These calculated values have been blurred a little, so none is exact

Calculations on migration of interstitial fluorine in GaN [P63mc] (wurtzite, charge -1) with approximate r2SCAN yield a migration barrier (along [0 0 1]) of 1.61 eV.
Calculations on Mg on interstitial sites in the +2 charge state in zinc-blende GaP with approximate r2SCAN yield a migration energy (in all three dimensions) of 0.82 eV.
Calculations on Ti substituting for Hf beside N substituting for O in monoclinic HfO2 with approximate HSE06 yield a transition level above valence band (-2/-3) of 5.5 eV.
Calculations on a complex of an empty N lattice site and the Ge_Al substitutional defect at nearest-neighbour separation in wurtzite AlN with approximate HSE06 yield a charge-conserving binding energy for Ge_Al(+1) + v_N(+1) → Ge_Al–v_N(+2) of -0.02 eV.
With approximate HSE06, we obtain for Sn migration by the interstitial mechanism in BN [P63/mmc] (hexagonal, charge +2) a migration barrier (within the (0 0 1) plane) of 0.36 eV.
Calculations on the Be_Si-Mg_Si complex in 4H-SiC with approximate HSE06 yield a charge-conserving binding energy for Be_Si(0) + Mg_Si(0) → Be_Si–Mg_Si(0) of 0.62 eV.
Calculations on Al on Ga's site next to Li on Ga's site in beta-Ga2O3 [C2/m] with approximate HSE06 yield a binding energy at E_F = the conduction band's bottom of 0.12 eV.